Surrogate-model predictions

[ML-predicted HSE06] ferroelectric orthorhombic HfO₂, Hf-site Mg neighboring Hf-site P (remark: shallow levels aren't counted): (-3/-1) charge transition level above the VBM = 4.52 eV